formula  symmetry  system  functional  result
Cd2Sn2As3P  C2  temperature: 300  ML-DFT-r2SCAN  mean lattice thermal conductivity with one isotope of each element at 300 K by the Boltzmann equation in r2SCAN 8.9 W/(m K)
Sr2CdSeS2  Cmc21  -  ML-r2SCAN+rVV10  mean lattice thermal conductivity with one isotope of each element at 300 K by the Boltzmann equation in r2SCAN 2.15 W/(m K)
Sr6SeO5  C2/m  evaluated at temperature T = 300 K  ML-r2SCAN+rVV10  isotopically pure lattice thermal conductivity 5.7 W/(m K)
Zn2Cd3GaCuTe7  Cm  -  ML-r2SCAN+rVV10  mean lattice thermal conductivity with one isotope of each element at 300 K by the Boltzmann equation in r2SCAN 3.3 W/(m K)
MnSc2Se3Sn  P1  evaluated at temperature T = 300 K  ML-DFT-r2SCAN  isotopically pure lattice thermal conductivity 1.65 W/(m K)
Gd3CuGeS7  P2  evaluated at temperature T = 300 K  ML-DFT-r2SCAN  isotopically pure lattice thermal conductivity 1.76 W/(m K)
Mg3ZnO4  P3m1  -  ML-r2SCAN+rVV10  mean lattice thermal conductivity with one isotope of each element at 300 K by the Boltzmann equation in r2SCAN 46 W/(m K)
Sc3In2Ga3O12  P-1  evaluated at temperature T = 300 K  ML-DFT-r2SCAN  isotopically pure lattice thermal conductivity 5.5 W/(m K)
Ca3SeS2  Fdd2  evaluated at temperature T = 300 K  ML-r2SCAN+rVV10  isotopically pure lattice thermal conductivity 5.6 W/(m K)
AgSb2F12  P-1  evaluated at temperature T = 300 K  ML-DFT-r2SCAN  isotopically pure lattice thermal conductivity 1.03 W/(m K)
SrGeTeO6  P312  at 300 K  ML-DFT-r2SCAN  isotopically pure lattice thermal conductivity 10.2 W/(m K)
Cs2CeMo3O12  C2/c  -  ML-DFT-r2SCAN  mean lattice thermal conductivity with one isotope of each element at 300 K by the Boltzmann equation in r2SCAN 0.75 W/(m K)
CdHgSe2  P1  at 300 K  ML-r2SCAN+rVV10  isotopically pure lattice thermal conductivity 0.52 W/(m K)
Sr3Cr2O6  I4/mmm  evaluated at temperature T = 300 K  ML-r2SCAN+U  isotopically pure lattice thermal conductivity 6.0 W/(m K)
Mn2GeO3  Cm  -  ML-DFT-r2SCAN  mean lattice thermal conductivity with one isotope of each element at 300 K by the Boltzmann equation in r2SCAN 3.3 W/(m K)
Sr3InP3  Pnma  at 300 K  ML-r2SCAN+rVV10  isotopically pure lattice thermal conductivity 2.15 W/(m K)